ML-DFT-r2SCAN gives Pd2TaK2F12 (space group P-42m, No. 111) (at T = 300 K) a median group velocity v_g of the heat carriers of 1.67 km/s.
ML-r²SCAN+rVV10 predicts that LiK2BP2 (space group C2/m, No. 12) (at T = 300 K) has a median group velocity v_g of the heat carriers of 2.42 km/s.